Machine-learning estimates for materials that may not exist (not simulated directly).

ML-DFT (r2SCAN) run on Ca3Hf gate electrode on HfO2 (remark: a learned potential made the glass) finished: unrelaxed W_sep = 3.0 J/m²
ML-DFT (r2SCAN) run on Ca2MnPt3 (space group R-3m) finished: bulk modulus B = 116 GPa
ML-r2SCAN+U run on FeAu3O2F8 (space group P6_3/mmc, hexagonal) finished: hole eff. mass = 7 mₑ
ML-r2SCAN on a learned potential's paths run on La2Pd3Pt10 (space group I-4), Pd migration by the vacancy mechanism, path: the easiest finished: diffusion barrier = 1.4 eV